Predictions of a model fitted to DFT for real and hypothetical materials (not calculations):

SrZr2Ta2As4P (space group P1); ML-r2SCAN meta-GGA; smallest intraband plasma frequency: 1.3 eV
BeZn2Cd6O9 (space group P-1), at 300 K; ML-r2SCAN meta-GGA; median relaxation time of heat-carrying phonons: 19 ps
Na₃Zn₃AlSb₄ (space group C2/c); ML-HSE06 hybrid DFT; Δn: 0.41
Cs2MnP2O6Cl2 (space group Cmm2); ML-r²SCAN+U; Weiss temperature: -13 K
AgAlP2N6 (space group Fdd2); ML-r2SCAN meta-GGA; density of states effective mass for electrons: 1.0 m_e
AcHBr₂ (space group R3m); ML-r²SCAN+rVV10; SOC-corrected cohesive energy: 4.0 eV atom⁻¹
Mg₂GeP (space group I4̄2d); ML-r²SCAN+rVV10; estimated band gap with SOC: 0.1 eV
LiBiP₂H₂O₉ (space group Pm); ML-r²SCAN+rVV10; vib. free energy (298 K): 93 meV atom⁻¹
CsPO3 (space group Cmce); ML-r2SCAN meta-GGA; universal anisotropy factor AU: 1.9
Ca₂Al₃ZnGe₄ (space group P4̄m2); ML-r2SCAN meta-GGA; real relative permittivity (n² − k²) at 633 nm: 10
Mg₄NiAg₃ (space group Pmm2); ML-r2SCAN meta-GGA; largest principal plasma frequency: 6.9 eV
ZnSiN₂(100) on a TiO₂(100) [P4₂/mnm] substrate; ML-r²SCAN+rVV10 with HSE06 band edges; conduction band step from TiO₂ to ZnSiN₂: 2.2 eV